1. LuPd(110) (Pm-3m)/Ba2HfS4(001) (I4/mmm) Schottky contact: ML-r2SCAN+rVV10 with HSE06 band edges (remark: this method failed a lab check) electron barrier -0.82 eV
2. Co3 Mn2 Si1(010) surface (Cmmm): ML-DFT-r2SCAN surface energy 2.33 J/m²